Cu3AsSe4 (P-43m), (111) slab by ML-BEEF-vdW, on RPBE's structures -> E_ads(H) from BEEF-vdW -0.20 eV
Ca2Sc10Cu3O18 (Cmmm), (010) slab by ML-r²SCAN -> F adsorption energy (r2SCAN) -1.28 eV
In4SiO8 (C2/m), (20-1) slab by an ML model of the study of adsorption in HSE06 (starting from r2SCAN's structures) -> ΔE_ads(H2O) at the HSE06 level -1.00 eV
ZrSn (Fm-3m), (110) slab by ML-RPBE -> energy of oxygen adsorption with the revised Perdew–Burke–Ernzerhof (RPBE) functional -1.49 eV
CuRhSi2 (P21/c), (210) surface by ML-RPBE -> energy of sulfur adsorption with the revised Perdew–Burke–Ernzerhof (RPBE) functional -1.02 eV
HfB2 (hafnium diboride) (P6/mmm), (20-21) slab by ML-BEEF-vdW, on RPBE's structures -> E_ads(H) from BEEF-vdW -0.89 eV
Sc16Al8ZnSi7 (Cmm2), (150) slab by an ML model of the study of adsorption in HSE06 (starting from r2SCAN's structures) -> O adsorption energy (HSE06) -3.03 eV
PdP (Pbca), (010) slab by an ML model of the study of adsorption in HSE06 (starting from r2SCAN+rVV10's structures) -> S adsorption energy (HSE06) -0.29 eV